Estimates from a network trained on simulations for materials that may not exist

Mn2TiS4 (C2/m)
functional: ML-hybrid DFT (HSE06)
estimated energy gap: 0.48 eV